We used a machine-learned model to estimate what the named method would give for every value below; these are not calculations or measurements. Some random noise has been added.

With the ML-r2SCAN functional, the minimum segregation energy (interface minus semiconductor interior, at the most favourable site) for an extra O atom between lattice sites at the Ge(001) face beneath a layer of Ru (remark: an idealized interface) works out to -1.2 eV.
Question: For a single Au atom replacing W and Hf at a site normally held by W on neighbouring sites in monolayer WSe2, what is the neutral-pair binding energy (positive when the pair is more stable than its separate neutral parts) in ML-HSE06? Answer: 1.2 eV.
Modelling an interstitial N atom at the interface between Ti2Ga3 (relaxed from COD 1522704) and Si(111) (remark: an idealized interface) with ML-r2SCAN, one finds that the best-site segregation energy (interface minus semiconductor interior) is -2.8 eV.
For the separation energy per unit area (after relaxation, impurity kept on the side that minimizes the energy) for Ag(001)/SiO2(0001) (quartz structure) with F at a coverage of 1.08 ML between film and substrate (remark: this method failed a lab check: a work of adhesion's change between two substrates), the ML-r2SCAN+rVV10 value is 0.4 J/m2.
Going by ML-r2SCAN, the interface segregation energy (referenced to the dopant inside the semiconductor, negative if the best interface site attracts it) for the Ga_Si substitutional defect at the Sc (hcp)/SiGe(110) interface (remark: an idealized interface) should be -0.6 eV.
When the interface between Nb(110) and YB-ended aluminium diboride-type YB2(11-21) containing Cl impurities at 4.2e14 cm⁻² (remark: this method has passed no lab check, and failed one on pairs that react) is treated with ML-r2SCAN+rVV10, the work of separation (relaxed separated slabs minus the joined interface, per unit area, with the impurity on its preferred side) is 2.1 J/m2.
The short answer is that the ML-HSE06 binding energy (drop in energy from two distant neutral defects to one neutral pair) for the nearest-neighbour configuration of the Cl interstitial and Ga at a site normally held by Be in wurtzite BeO is 5.6 eV.
For substitutional S in the interfacial region of PdSn3/Si(110) (remark: an idealized interface), we find the ML-r2SCAN energy of segregation (dopant at the optimal interface site minus dopant in the semiconductor) to be about -2.43 eV.
With ML-HSE06, the binding energy for the S-on-Sb substitution immediately neighbouring a single Li atom replacing Ga in GaSb (F-43m) (remark: all defects neutral) is 2.3 eV.
Note that the ML-r2SCAN relaxed separation work (lower of the values for leaving the impurity on the film or on the substrate) for the Cu(001)/CrB-type TaB(111) junction incorporating H at a dose of 1.2e15 cm^-2 (remark: not checked against measurements) is about 1.9 J/m2.
For the separation energy per unit area (after relaxation, impurity kept on the side that minimizes the energy) for Co(0001) on Al-ended 211 MAX-type Ti2AlN(0001) with N at 5.8 atoms per nm² trapped beneath the film (remark: this method has passed no lab check, and failed one on pairs that react), the ML-r2SCAN+rVV10 value is 2.81 J/m².
For a pair of adjacent defects in LaAlO3 comprising the Ta-on-La substitution and Mo on the Al sublattice (remark: all defects neutral), we find the ML-HSE06 defect-defect binding energy to be 0.7 eV.
